Values estimated by a neural network for materials that may not exist:

| Crystal | Space group | Theory | Shear modulus [GPa] |
|---|---|---|---|
| hexagonal Cr2Si | P-62m, #189 | ML-r2SCAN | 87 |
| monoclinic Mg9O2Te7 | P21, #4 | ML-r2SCAN+rVV10 | 16.0 |
| monoclinic Pd5Ga | C2/m, #12 | ML-r2SCAN | 46.1 |
| Mg3Cu4ScTi8O24 | R3 | ML-r2SCAN | 78 |
| triclinic K4Na3Sc3B6 | P-1, #2 | ML-r2SCAN | 8.7 |
| monoclinic Sr2Te3 | C2/c, #15 | ML-r2SCAN+rVV10 | 15.8 |
| KLiCdTe2 | I-4m2 | ML-r2SCAN+rVV10 | 11.9 |
| triclinic K3LaTaTeN3O12 | P-1, #2 | ML-r2SCAN | 16.7 |
| orthorhombic MnAlAuZn | Cmmm, #65 | ML-r2SCAN | 43.5 |
| tetragonal Ni2ZnIn5 | P42/m, #84 | ML-r2SCAN | 38.4 |
| CaBaRh4Si4 | P4/mmm | ML-r2SCAN | 61 |
| tetragonal AgNiSc2S4 | I-4, #82 | ML-r2SCAN+rVV10 | 15.4 |